According to ML-r2SCAN, crystalline Os on an amorphous ZrO2 substrate, with 2 O/nm² at the interface (remark: a learned potential made the glass) has a unrelaxed work of separation of 1.88 J/m². According to ML-r2SCAN, crystalline BeZr on an amorphous HfO2 substrate, with 7 O/nm² at the interface (remark: a learned potential made the glass) has a unrelaxed work of separation of 3.17 J/m².